# Predictions of a model fitted to DFT (not first-principles results)

When La₃Mn₉FeGe₃B₇ in P31m is calculated with ML-r2SCAN, the degree of spin polarization of the current is 15 %.
We ran ML-r2SCAN on NdBi₂O₄F in P4/mmm and found that its shear-wave speed cs is 2.09 km/s.
When Si₃Ag₂₄GeTe₄O₃₂ in Cc (evaluated at temperature T = 300 K) is calculated with ML-r2SCAN, the κ-weighted median phonon relaxation time is 3.81 ps.
When Nb₁₄CoIr in Cmmm is calculated with ML-r2SCAN, the optical reflectivity R at 450 nm is 58.0 %.
When CsK₃Bi₂O₅ in Cm is calculated with ML-HSE06, the predicted SOC-corrected minimum direct gap is 3.84 eV.
We ran ML-r2SCAN shifted to the HSE06 gap on Zn8Be7PtS16 in P1 and found that its threshold energy for direct absorption of 10 per micrometer is 2.61 eV.
We ran ML-r2SCAN on Ca₁₂ScCu₆ in Im3̄ and found that its atomisation energy per atom is 2.72 eV/atom.
When Ba₂Ti₁₅Ag₂ in R3̄m is calculated with ML-r2SCAN, the L* is 80.6.
When MgMnTeO₆ in P312 is calculated with ML-r2SCAN+U, the incompressibility K is 124 GPa.
When K₂(NH₃)H₂ in Cm is calculated with ML-r2SCAN+rVV10 shifted to the HSE06 gap, the long-wavelength refractive index is 1.539.
When F vacancy in O28F16Cu2GaN12 in P-1 is calculated with ML-r2SCAN+rVV10 with HSE06 band edges (remark: further charges may be stable), the charge-state transition level (0/-) under the CBM is 0.96 eV.
When Ta2Mn9Cu6Ni6Ru6 in P-3m1 is calculated with ML-r2SCAN, the minimum unscreened plasma energy over polarizations is 1.85 eV.
When Sc2HfAs3 in Pbam is calculated with ML-r2SCAN+rVV10, the average speed of sound is 3.51 km/s.
We ran ML-r2SCAN on CaTiSn2O7 in C2 and found that its hole-polaron binding energy Eb is 315 meV.
When NaAu(IO₃)₄ in I2₁2₁2₁ is calculated with ML-HSE06, the predicted Eg^SOC is 3.60 eV.
We ran ML-r2SCAN on Sc₂MgIn₄Ge₃ in P4̄m2 and found that its density of states at the Fermi level is 0.434 per eV per atom.